Neural-network predictions (not simulated directly).

Ba3Si2B6O16(011) surface [P-1, triclinic], from the bulk band edges
functional: ML-HSE
E_vac − E_VBM: 7.50 eV

CsP2AuO10(001) surface [Fmm2, orthorhombic], from the bulk band edges
functional: ML-HSE
E_vac − E_VBM: 8.36 eV

K4Sn(P2S6)2(11-1) surface [C2/c, monoclinic], from the bulk band edges
functional: ML-HSE
E_vac − E_VBM: 5.81 eV

NaAl(SeO4)2(101) surface [Ima2, orthorhombic], from the bulk band edges
functional: ML-r²SCAN
E_vac − E_VBM: 8.02 eV

cryolite-type Na3InF6(001) surface, from the bulk band edges
functional: ML-HSE
E_vac − E_VBM: 9.22 eV

CsLaSiS4(001) surface [P212121, orthorhombic], from the bulk band edges
functional: ML-r2SCAN+rVV10
E_vac − E_VBM: 4.12 eV

Be2Si2C3(212) surface [P42/nmc, tetragonal], from the bulk band edges
functional: ML-HSE
E_vac − E_VBM: 5.00 eV

Sc2TiO5(110) surface [Cmc21, orthorhombic], from the bulk band edges
functional: ML-r2SCAN+U
E_vac − E_VBM: 6.70 eV